Estimates, from a fitted model

For each compound: ML-estimated band gap [eV]; ML-estimated static dielectric constant ε(0)
ordered RbSnBr₁.₅Cl₁.₅: 2.72, 17.4
Pr(InSe₂)₃: 0.99, 21.9
Ca₂Sb₂Te₃O₂: 0.99, 46.6
Na₂AgSbS₃: 2.13, 14.3
zinc platinum nitride (ZnPtN₂): 1.10, 17.2
TaIn0.96Ni0.04O4 [P2/c]: 4.63, 17.7
lanthanum praseodymium hydride (La₀.₅Pr₀.₅H₃): 2.06, 22.7
Bi₄Ti(SO)₄: 1.01, 164